Values estimated by a neural network for materials that may not exist

ML-r²SCAN run on Zn3Sn3BRh11 in Cmmm (remark: probably metallic, and in good metals electrons carry most of the heat) finished: κ_min = 1.01 W/m·K
ML-r²SCAN run on Sr14Ni3Ge32Pd2Rh8Au21 in P-4m2, No. 115 (remark: probably metallic, and in good metals electrons carry most of the heat) finished: κ_min = 0.575 W/m·K
ML-r²SCAN run on BaSe2Pt in Cmcm, No. 63 finished: κ_min = 0.372 W/m·K
ML-r²SCAN run on Tm14Hf5Zr7Co15Rh4 in Pm (remark: probably metallic, and in good metals electrons carry most of the heat) finished: κ_min = 0.625 W/m·K
ML-r²SCAN run on La2CuAg3Al4 in P-4m2, No. 115 (remark: probably metallic, and in good metals electrons carry most of the heat) finished: κ_min = 0.670 W/m·K
ML-r2SCAN+rVV10 run on Ca2NI in R-3m finished: κ_min = 0.778 W/m·K
ML-r²SCAN run on La2ZrNi3Sn5Rh2 in I4/mmm, No. 139 (remark: probably metallic, and in good metals electrons carry most of the heat) finished: κ_min = 0.679 W/m·K
ML-r²SCAN run on Hf4SiAsTe2 in P1, No. 1 (remark: probably metallic, and in good metals electrons carry most of the heat) finished: κ_min = 0.645 W/m·K